Estimates, from a fitted model

For each compound: ML-estimated bulk modulus [GPa]; ML-estimated total thermal conductivity [W/(cm K)]; ML-estimated Debye temperature θ_D [K]; ML-estimated enthalpy of formation [eV/atom]; ML-estimated Knoop hardness [GPa]
Sr10P6O26H2 = 80 0.017 432 -3.11 4.20
ZnRh2 = 192 0.29 353 -0.20 2.63
NbSb0.1N0.9 = 259 0.23 427 -1.05 15.9
Pd2RbBr8Cl = 12.6 0.0075 121 -0.64 0.92
LuSi12 = 93 0.22 501 -0.07 8.6
WRuSrO6 = 96 0.034 333 -2.18 6.2
TbPdIn5 = 71 0.41 224 -0.52 2.05
TaEu3O7 = 143 0.019 383 -3.45 8.8
InBe22 = 116 0.71 1033 0.00 9.6
WCu3S5 = 33.9 0.042 242 -0.49 2.86
TaSb3 = 94 0.11 291 -0.22 4.00
SmRe2PbNO10 = 50 0.011 231 -1.87 3.18
BiGdY2O6 = 124 0.014 373 -3.18 6.5
Ti0.25V0.75Se0.9 = 88 0.037 329 -0.98 3.86
Pd0.2Te0.8S2 = 20.3 0.025 194 -0.06 1.28
SnCl4 = 8.1 0.013 135 -1.07 0.56
In8TiBa2 = 45.2 0.15 195 -0.41 1.76
tetragonal GeCl (space group P4_2/ncm) = 11.9 0.014 160 -0.63 0.73
FeIn = 84 0.10 284 0.02 3.63
Nd2Al3P5 = 84 0.028 392 -1.14 5.6
Pd5AlSe = 147 0.21 273 -0.52 2.76
Tl1.78Cd0.22Mn2O7 = 197 0.030 373 -1.48 8.7
Pb0.9In0.1 = 39.7 0.14 96.8 -0.03 0.361
Au7Ni16Mg6 = 143 0.38 300 -0.22 3.66
BiSeCl = 30.0 0.010 149 -0.67 0.79
Ca0.8Y0.2F2.15 = 87 0.034 477 -4.28 2.45
Ca0.3724La0.5586Mg2.061Sn0.008 = 35.0 0.13 275 -0.15 1.93
Ti3P2O11 = 58 0.043 506 -2.95 7.2
Pd0.94Pt0.06 = 200 0.63 272 -0.02 0.74
cubic Sc0.33Zr0.4F3.67 (space group Pm-3m) = 37.1 0.026 342 -3.32 2.71
PAg = 65 0.014 235 -0.02 2.13
Ba4BeCd2Te7 = 33.1 0.0068 166 -1.34 1.72